The numbers that follow are not calculations or measurements: all are machine-learned estimates of what the specified method would give. Some random noise has been added.

In the surrogate DFT (r2SCAN) description of one C atom in an interstitial position at the interface of NiGe on Ge(111) (remark: an idealized interface), the interfacial segregation energy (energy at the preferred interface site, taking the semiconductor interior as zero) is -1.8 eV.
For the TiAl2 (relaxed from COD 1528043)/Si(110) interface with a single O interstitial (remark: an idealized interface), the surrogate DFT (r2SCAN) solute segregation energy (energy with the dopant at its preferred interface site less that with it in the semiconductor) is -1.5 eV.
System: Al substituting for Si at the Si(001) face beneath a layer of amorphous Al0.6Nd0.4O1.5 (remark: an idealized interface; a learned potential made the glass); functional: surrogate DFT (r2SCAN); bulk-to-interface transfer energy (dopant energy at the best interface site minus that in the semiconductor): -1.35 eV.
Note on the YSi/SiGe(001) heterointerface hosting one Sb atom in place of a host Si atom (remark: an idealized interface): interface segregation energy (referenced to the dopant inside the semiconductor, negative if the best interface site attracts it) with surrogate DFT (r2SCAN) is about -1.2 eV.
With the surrogate DFT (r2SCAN) functional, the segregation energy (energy change on moving the dopant from inside the semiconductor to its most stable interface site) for interstitial Al at the interface between Hf5Ge3 and SiGe(001) (remark: an idealized interface) works out to -3.3 eV.
With surrogate DFT (r2SCAN), the segregation energy (best interface site versus semiconductor bulk, negative values favour pile-up) for interstitial Pt at the plane of contact between TiIr3 (relaxed from COD 1523588) and Si(001) (remark: an idealized interface) is about -1.8 eV.
With surrogate DFT (r2SCAN), the bulk-to-interface segregation energy for the C interstitial at the interface of ZrGe on SiGe(001) (remark: an idealized interface) is -2.4 eV.
According to surrogate DFT (r2SCAN), the best-site segregation energy (interface minus semiconductor interior) for the Rh3Se8/Si(001) interface with an interstitial C atom (remark: an idealized interface) equals -1.8 eV.
According to surrogate DFT (r2SCAN), the best-site segregation energy for one In atom in place of a host Si atom at the buried interface of LaGe-covered Si(110) (remark: an idealized interface) equals -1.73 eV.
The surrogate DFT (r2SCAN) data give the minimum segregation energy (interface minus semiconductor interior, at the most favourable site) for one Pd atom in an interstitial position at the interface between Re and SiGe(001) (remark: an idealized interface) as -1.6 eV.
With exchange and correlation described by surrogate DFT (r2SCAN), the segregation energy for P on a host lattice site at the interface that SiGe(110) forms with TiAl (L10) (remark: an idealized interface) is -1.05 eV.
